Estimates for ideal, clean interfaces

crystal	functional	work of separation [J/m²]
P21/c MoO2(100) on Pm-3m Ni3Si(110)	ML-predicted r²SCAN+rVV10	2.25
NbAs (101) (I41md) on top of NiSi (001) (Pnma)	ML-predicted r²SCAN+rVV10	3.05
YH2 (110) (Fm-3m) on top of Nb3Al2C (110) (P4132)	ML-predicted r²SCAN+rVV10	2.39
V3Sb (110) (Pm-3n) on top of Ni2Si (100) (Pnma)	ML-predicted r²SCAN+rVV10	5.12